A fitted model's guesses (not first-principles results).

compound	space group	case	method	migration energy barrier [eV]
HfSc4Y	Amm2, #38	diffusion of interstitial yttrium, path: the easiest	ML-r2SCAN on a learned potential's paths	0.41